PaAs$_2$ in No. 129 by ML-DFT-r2SCAN => shear modulus G 62 GPa
ScRhPt6 in Fm-3m by ML-DFT-r2SCAN => shear modulus G 96 GPa
GePtPb$_2$Se$_5$ in No. 217 by ML-r2SCAN+rVV10 => shear modulus G 14.8 GPa
NbCo$_4$Ga in No. 216 by ML-DFT-r2SCAN => shear modulus G 58 GPa
ω-IrCu$_2$Al$_7$ by ML-DFT-r2SCAN => shear modulus G 77 GPa
Sr$_3$Al$_2$N$_4$ in No. 58 by ML-DFT-r2SCAN => shear modulus G 53 GPa
Sc8ZnSb2IrO5 in I-4m2 by ML-DFT-r2SCAN => shear modulus G 54 GPa
Sc$_5$ON$_4$ in No. 71 by ML-DFT-r2SCAN => shear modulus G 165 GPa